README: all listed values are machine-learned estimates of what the stated method would give and should not be cited as calculations or measurements. Some random noise has been added.

Entry for an overlayer of Pt3Sn(111) on InTaO4(010) (wolframite structure) with an amount of C equivalent to 0.80 ML at the buried interface (remark: not checked against measurements): estimated r2SCAN relaxed work of separation (cost per unit area of detaching the film, with the impurity on the more favourable face) = 0.7 J/m2.
What does estimated HSE06 give for the binding energy (cost of moving the two defects far apart, all species neutral) of Se occupying one Si site and Fe on the Ge sublattice in adjacent positions in the SiGe (F-43m) lattice? 1.7 eV.
System: a defect pair in SiGe (F-43m) with Co occupying one Ge site next to Sb on the Si sublattice (remark: all defects neutral); functional: estimated HSE06; pairwise binding energy: 1.5 eV.
For the pair binding energy of Y on the Si sublattice paired with interstitial Cu at nearest-neighbour distance in SiGe (remark: all defects neutral), estimated HSE06 yields 2.48 eV.
The value we adopt for the estimated r2SCAN interfacial dopant segregation energy of one Ni atom in an interstitial position at the buried interface of TaGe2 (CrSi2 type)-covered Si(001) (remark: an idealized interface) is about -1.8 eV.
We report the estimated HSE06 interstitial detachment energy (cost of moving the added interstitial far from the cluster, all species neutral) for silicon containing interstitial Li attached to a vacancy decorated with two Ge on adjacent substitutional sites as about 1.9 eV.
The entry for a layer of TiN(001) on a substrate of Ta2C(01-11) (anti-CdI2 structure) with O at 10.5 atoms per nm² sandwiched between them (remark: this method has passed no lab check, and failed one on pairs that react) records the estimated r2SCAN+rVV10 relaxed separation energy per unit area as about 1.7 J/m2.
Estimated relaxed adhesion energy (work per area to split the interface, minimized over which surface keeps the impurity) for TiO2(110) (rutile structure) coated with Rh(111), with 6.5 B atoms per square nanometre at the boundary (remark: not checked against measurements) (estimated r2SCAN): 1.85 J/m2.
For an extra Ni atom between lattice sites at the NbGe2/Si(111) interface (remark: an idealized interface), the bulk-to-interface transfer energy (dopant energy at the best interface site minus that in the semiconductor) at the estimated r2SCAN level of theory is -1.6 eV.
This section concerns the Ga-on-Ge substitution at the TiAl3/Ge(001) interface (remark: an idealized interface), whose interface segregation energy (lowest-energy interface site minus semiconductor bulk site) in estimated r2SCAN is about -0.56 eV.
Estimated segregation energy (dopant energy at the best interface site minus that inside the semiconductor) for the Pt interstitial in the interfacial region of Pt3Pb/Si(001) (remark: an idealized interface) (estimated r2SCAN): -1.46 eV.
The table lists the estimated HSE06 defect binding energy (pair and separate parts all uncharged, positive means bound) for a substitutional Pt atom as a nearest neighbour of the Al_Ge substitutional defect in Ge (Fd-3m) as 0.45 eV.
